{"formula": "La8AlZnInGa", "sg": "C2/m, monoclinic", "xc": "ML-r2SCAN", "longitudinal elastic wave velocity (v_l) [km/s]": 3.18}
{"formula": "MgPd5Cu4", "sg": "Fd-3m, cubic", "xc": "ML-r2SCAN", "longitudinal elastic wave velocity (v_l) [km/s]": 4.78}
{"formula": "Ca2Hf10Co6Ni3Pd2", "sg": "I4/mmm", "xc": "ML-r2SCAN", "longitudinal elastic wave velocity (v_l) [km/s]": 4.18}
{"formula": "Pd3Mg2Bi2", "sg": "R-3m, rhombohedral", "xc": "ML-r²SCAN+rVV10", "longitudinal elastic wave velocity (v_l) [km/s]": 3.45}
{"formula": "CsBa3Sb4Se4S8", "sg": "R3m", "xc": "ML-r2SCAN", "longitudinal elastic wave velocity (v_l) [km/s]": 3.23}
{"formula": "Cs2S (caesium sulphide)", "sg": "P6_3/mmc, hexagonal", "xc": "ML-r²SCAN+rVV10", "longitudinal elastic wave velocity (v_l) [km/s]": 2.63}
{"formula": "ZrTeS4", "sg": "P2/m, monoclinic", "xc": "ML-r²SCAN+rVV10", "longitudinal elastic wave velocity (v_l) [km/s]": 4.02}
{"formula": "ZrTi2Te4", "sg": "C2/m", "xc": "ML-r²SCAN+rVV10", "longitudinal elastic wave velocity (v_l) [km/s]": 4.08}
{"formula": "BaRa3Co3CuO8", "sg": "P-62m, hexagonal", "xc": "ML-r2SCAN", "longitudinal elastic wave velocity (v_l) [km/s]": 4.17}
{"formula": "CdSnBi2", "sg": "I-42d", "xc": "ML-r²SCAN+rVV10", "longitudinal elastic wave velocity (v_l) [km/s]": 2.89}
{"formula": "SrPdAg", "sg": "Pnma, orthorhombic", "xc": "ML-r2SCAN", "longitudinal elastic wave velocity (v_l) [km/s]": 3.48}
{"formula": "In6FeSn2", "sg": "P-62m, hexagonal", "xc": "ML-r2SCAN", "longitudinal elastic wave velocity (v_l) [km/s]": 3.04}
{"formula": "NaIO4 (sodium metaperiodate)", "sg": "I4_1/a, tetragonal", "xc": "ML-r2SCAN", "longitudinal elastic wave velocity (v_l) [km/s]": 3.85}
{"formula": "YbNi4As2", "sg": "P4_2/mnm, tetragonal", "xc": "ML-r2SCAN", "longitudinal elastic wave velocity (v_l) [km/s]": 4.99}
{"formula": "Y6CrBe2S14", "sg": "P1, triclinic", "xc": "ML-r2SCAN", "longitudinal elastic wave velocity (v_l) [km/s]": 5.31}
{"formula": "V8Mn", "sg": "I4/mmm, tetragonal", "xc": "ML-r2SCAN", "longitudinal elastic wave velocity (v_l) [km/s]": 5.39}